Sr2ZnO3 in Pnma, Cl on O's site by ML-r2SCAN with HSE06 band edges (remark: further charges may be stable) -> donor level (1+/0) above Ev 4.30 eV